compound; space group; case; theory; lattice thermal diffusivity [mm²/s]
Ag₂Cl₅Y; Pnma; at 300 K; ML-r2SCAN+rVV10; 0.334